Neither calculated nor measured, every value below is a machine-learned model's estimate of what the named method would find. Some random noise has been added.

In the case of the Pb(111)/B-ended VB2(0001) (aluminium diboride type) junction incorporating oxygen at 1.14 monolayer coverage (remark: not checked against measurements), the relaxed interfacial work of separation from ML-estimated r²SCAN is 0.98 J/m^2.
Note on the copper interstitial at the Y2C/Si(001) interface (remark: an idealized interface): segregation energy (energy change on moving the dopant from inside the semiconductor to its most stable interface site) with ML-estimated r²SCAN is -1.90 eV.
Result for a film of In(101) on Al-ended AlB2(0001) (aluminium diboride type) with fluorine at a coverage of 0.29 ML at the interface (remark: this method has passed no lab check, and failed one on pairs that react), ML-estimated r²SCAN+rVV10 level, interfacial work of separation (both surfaces relaxed, impurity retained by the one that binds it more strongly): about 0.5 J/m^2.
The ML-estimated r²SCAN best-site segregation energy for an interface between Zr and Si(111) containing a single lithium interstitial (remark: an idealized interface) is -0.81 eV.
When the complex formed by Au in an interstitial position and H in an interstitial position (Au_{i}–H_{i}) in diamond-cubic germanium is treated with ML-estimated HSE06, the binding energy (positive if they attract) (between neutral defects) is 1.6 eV.
Applied to the Ta(110)/SrF2(111) (fluorite type) interface after the addition of 8.7e14 atoms/cm² of fluorine (remark: this method failed a lab check: a work of adhesion's change between two substrates), ML-estimated r²SCAN+rVV10 gives the relaxed interfacial work of separation as 0.5 J/m^2.
Using ML-estimated HSE06, we find that the Eb (neutral pair from neutral constituents, > 0 is attractive) for Cd at the Hf position adjacent to Ti in an interstitial position in ordered Hf0.5Zr0.5O2 (Pc, long-range-ordered alloy) is 6.3 eV.
The ML-estimated r²SCAN prediction for the solute segregation energy (energy with the dopant at its preferred interface site less that with it in the semiconductor) of an interstitial vanadium atom at the Si(001) face beneath a layer of PtZn (relaxed from COD 1522602) (remark: an idealized interface) is about -1.3 eV.
Property: relaxed work of adhesion; system: the Ti(0001)-on-CaF2(111) (fluorite type) interface carrying 1.0e15 atoms/cm² of hydrogen (remark: this method failed a lab check: a work of adhesion's change between two substrates); ML-estimated r²SCAN+rVV10 value: 0.8 J/m^2.
The ML-estimated HSE06 interstitial trapping energy for the complex formed when the titanium interstitial joins a monovacancy with one Se substituted in its first shell in diamond-cubic Ge (Fd-3m, no. 227) (remark: all defects neutral) is 3.0 eV.
Here the best-site segregation energy (interface minus semiconductor interior) for amorphous Ho0.7Si0.3O1.41N0.16 on Ge(001) with interstitial hafnium at the interface (remark: an idealized interface; a learned potential made the glass) is given by ML-estimated r²SCAN as -7.7 eV.
[ML-estimated HSE06] The binding energy (neutral pair from neutral constituents, > 0 is attractive) for a Mg_Ge-H_Ge pair in diamond-cubic germanium (Fd3̄m, No. 227) is 1.8 eV.
Using ML-estimated HSE06, we find that the binding energy (positive if they attract) (between neutral defects) for a pair made of a Te atom occupying an As lattice site and a Cd atom occupying a Ga lattice site in zincblende gallium monoarsenide is about 1.7 eV.
Applied to the Ni2Ge/Si(110) heterointerface hosting nitrogen on a host lattice site (remark: an idealized interface), ML-estimated r²SCAN gives the minimum segregation energy (interface minus semiconductor interior, at the most favourable site) as -2.3 eV.
Evaluating the work of separation (relaxed separated slabs minus the joined interface, per unit area, with the impurity on its preferred side) for Mo(110) bonded to SiO2(0001) (quartz structure) with 9.7e14 atoms/cm² of fluorine in between (remark: this method failed a lab check: a work of adhesion's change between two substrates) with ML-estimated r²SCAN+rVV10 gives 0.4 J/m^2.
Applied to O<sub>i</sub>-S<sub>O</sub> in cubic Y<sub>2</sub>O<sub>3</sub>, ML-estimated HSE06 gives the binding energy (positive if they attract) (between neutral defects) as 0.2 eV.
